{"formula": "a-Sn0.6Sc0.4O1.31N0.33/Si3Ge", "xc": "ML-r2SCAN with hybrid band edges", "remark": "a learned potential made the glass; this method failed a lab check", "Ec(Sn0.6Sc0.4O1.31N0.33) - Ec(Si3Ge) [eV]": -0.2}
{"formula": "a-TbYO3/GaAs", "xc": "ML-r2SCAN with hybrid band edges", "remark": "a learned potential made the glass; this method failed a lab check; 4f levels left out", "Ec(TbYO3) - Ec(GaAs) [eV]": 1.7}